Rough figures, taken from calculations and perturbed at random

wurtzite GaN, Fe_Ga-Zn_Ga pair / approximate HSE06 / Fermi-level-dependent binding energy at mid-gap: -0.51 eV
α-quartz GeO2 (P3121), O vacancy immediately neighbouring a vacant O site / approximate HSE06 / Fermi-level-dependent binding energy at the conduction band's bottom: 0.18 eV
SrTiO3 (I4/mcm), Br on interstitial sites, q = +1, tetragonal / approximate HSE06 (remark: The lowest form's or the saddle's largest moves, in the smaller cell and then in HSE06, add up to over 0.8 Å, so HSE06's value is less sure) / migration enthalpy (in all three dimensions): 1.64 eV
monoclinic ZrO2 (P21/c), C at a site normally held by O in the first coordination shell of an empty O lattice site / approximate HSE06 (remark: C_O–v_O(+8) is lower with its parts further apart; the host may rearrange around C_O–v_O(+8); C_O–v_O(+8) may not be converged; C_O(+6) may not be converged) / complex binding energy for total charge +8: -2.56 eV
zinc-blende SiGe, first-neighbour pair formed by the Ga-on-Si substitution and a single Ga atom replacing Si, an ordered alloy / approximate HSE06 / association energy for Ga_Si(-1) + Ga_Si(-1) + h⁺ → Ga_Si–Ga_Si(-1): -0.09 eV
wurtzite AlN, substitutional S on the N sublattice paired with a Ti_Al substitution / approximate HSE06 (remark: at or just beyond a band edge in HSE06) / thermodynamic 0/-1 level above the valence band: 5.79 eV
cubic Y2O3 (Ia-3), first-neighbour pair formed by the Si_Y substitutional defect and substitutional Al on the Y site / approximate HSE06 (remark: the host may rearrange around Al_Y–Si_Y(+3)) / binding energy (attraction positive) for Al_Y(+1) + Si_Y(+2) → Al_Y–Si_Y(+3): 0.59 eV
α-SnO, Ga_Sn-V_O complex / approximate HSE06 / binding energy of the complex formed via Ga_Sn(-1) + v_O(0) → Ga_Sn–v_O(-1): -0.13 eV
β-Ga2O3, complex of Al at a Ga site and a Ga vacancy / approximate HSE06 (remark: Al_Ga–v_Ga can rearrange into a lower defect; v_Ga can rearrange into a lower defect) / binding energy for all-neutral constituents: 0.26 eV
bixbyite Sc2O3, -2 state of C on interstitial sites / approximate r2SCAN / kinetic barrier to long-range diffusion (in all three dimensions): 1.92 eV
α-quartz SiO2, nearest-neighbour configuration of Sn occupying one Si site and S on the O sublattice / approximate HSE06 (remark: the host may rearrange around S_O–Sn_Si(-1)) / ε(0/-1) − E_V: 6.2 eV
Hf0.5Zr0.5O2 in hafnia's polar orthorhombic form, with Hf and Zr in alternate (001) planes, substitutional Al on the Hf sublattice next to a Ta atom occupying a Hf site / approximate HSE06 (remark: the host may rearrange around Al_Hf–Ta_Hf(+2)) / transition level below conduction band (+2/+1): 4.91 eV